Machine-learning estimates, not calculations

| Compound | Space group | System | Functional | Remark | Result |
|---|---|---|---|---|---|
| cuprite Cu2O | - | Si on the O site complexed with a Co interstitial | surrogate DFT-HSE06 | - | E_bind (positive = bound) for neutral defects 0.49 eV |
| hexagonal La2O3 | P-3m1, #164 | B on the La site complexed with Zr on the La site | estimated DFT-HSE06 | - | E_bind (positive = bound) for (B(La)–Zr(La))′′ from B(La)′′ + Zr(La)^{×} 0.65 eV |
| bixbyite Y2O3 | - | Ar diffusing interstitially, net charge 0 | ML-estimated DFT-r2SCAN | - | migration barrier 1.71 eV |
| cubic In2O3 | - | Be on the In site complexed with a Cr interstitial | ML-DFT-HSE06 | - | E_bind (positive = bound) for neutral defects 2.94 eV |
| GaN | P63mc | Ag migration by the interstitial mechanism, wurtzite, charge +1 | surrogate DFT-r2SCAN | - | migration barrier 0.79 eV |
| h-BN | P63/mmc | Hf on B's site next to interstitial Cl | ML-DFT-HSE06 | shallow levels aren't counted | (-/2-) double acceptor level above the valence band 5.23 eV |
| WC-type TaN | - | diffusion of Ta-site Hf via Ta vacancies | ML-predicted DFT-r2SCAN | - | migration barrier 4.17 eV |
| diamond (C) | - | substitutional B atom complexed with a substitutional Cl atom | estimated DFT-HSE06 | - | E_bind (positive = bound) for (B(C)–Cl(C))′ from B(C)′ + Cl(C)^{×} 1.14 eV |
| SiC | F-43m | Ca migration by the vacancy mechanism, 3C, on Si's site, paired with a vacancy of Si, charge +2 | ML-DFT-r2SCAN | - | migration barrier 5.42 eV |
| theta-Al2O3 | C2/m, #12 | Al monovacancy complexed with an Al monovacancy | ML-estimated DFT-HSE06 | - | E_bind (positive = bound) for (V(Al)–V(Al))^{••} from V(Al)^{•} + V(Al)^{•} 0.38 eV |
| rhombohedral LaAlO3 | R-3c, #167 | Li on the La site complexed with Ta on the La site | ML-estimated DFT-HSE06 | shallow levels aren't counted | (3+/2+) triple donor level above the valence band 0.03 eV |
| YF3 | Pnma | Br migration by the interstitial mechanism, orthorhombic, charge -1 | ML-estimated DFT-HSE06 | - | migration barrier 0.78 eV |
| MgO | - | diffusion of Mg-site La via Mg vacancies, singly negative | estimated DFT-r2SCAN | - | migration barrier 3.09 eV |
| β-Ga2O3 | - | Ag on the Ga site complexed with a Ga monovacancy | ML-estimated DFT-HSE06 | - | E_bind (positive = bound) for (Ag(Ga)–V(Ga))^{••} from Ag(Ga)^{•} + V(Ga)^{•} 1.17 eV |
| monoclinic HfO2 | - | N on the O site complexed with a Hf monovacancy | ML-predicted DFT-HSE06 | - | E_bind (positive = bound) for (N(O)–V(Hf))′′′ from N(O)′ + V(Hf)′′ 1.37 eV |
| ZrSiO4 | I41/amd | Mg on Zr's site next to Mg on Zr's site | ML-estimated DFT-HSE06 | - | E_bind (positive = bound) for (Mg(Zr)–Mg(Zr))′′′′ from Mg(Zr)′′ + Mg(Zr)′′ -1.15 eV |